TaSb (Pnma) by ML-r2SCAN → F_vib(100 K) 21.3 meV/atom
sodium aluminum tungstate (C2/c) by ML-r2SCAN → F_vib(100 K) 71.9 meV/atom
La2BaS4 (Pnma) by ML-r²SCAN+rVV10 → F_vib(100 K) 24.9 meV/atom
CaP2O4 (P42/mbc) by ML-r2SCAN → F_vib(100 K) 76.6 meV/atom